Within ML-r2SCAN+rVV10 with HSE06 band edges, a Pd(111) coating on LaOCl(001) (matlockite structure) is found to have a Schottky barrier height for electrons of 2.2 eV.
Within ML-r2SCAN+rVV10 with HSE06 band edges, a Pd(001) coating on Al2O3(11−20) (corundum structure) is found to have a Schottky barrier height for electrons of 3.8 eV.